Q: What does ML-r²SCAN+rVV10 give for Fm-3m Pt(111) deposited on Pnma Ba3GeO(010)?
A: The shortest interatomic distance across the interface is 2.27 angstrom.

Q: What does ML-r²SCAN and HSE06 give for hexagonal Sc2Ga8Sn4O19 (P63/mcm)?
A: The maximum polar-mode LO frequency ωLO is 827 cm^-1.

Task: estimate the ML-DFT (r2SCAN) result for orthorhombic Y4Pd3Sn (Pmm2).
Answer: CIE 1976 lightness 75.6

Q: What does ML-DFT (r2SCAN) give for tetragonal HfRu2InB (P4/mmm)?
A: The mean interband ε″ (800–2500 nm) is 19.3.

Task: estimate the ML-r²SCAN+rVV10 with HSE06 band edges result for C2/c Bi2Se3O10(100) on R3m BaTiO3(11-20).
Answer: conduction band offset ΔEc (positive if lower in BaTiO3) 0.46 eV

Task: estimate the ML-r²SCAN with spin–orbit coupling result for triclinic C14H14CdI2N2O4 (P-1).
Answer: CB spin splitting 0.0 meV

Task: estimate the ML-r²SCAN+rVV10 result for amorphous WO3-Ta2O5 (molar ratio 86.4:13.6) (remark: a learned potential made the glass).
Answer: average nearest-neighbor bond length 1.880 angstrom

Task: estimate the ML-r²SCAN with spin–orbit coupling result for orthorhombic tin(IV) fluoride (Ccce).
Answer: valence-band spin-splitting energy 0.00 meV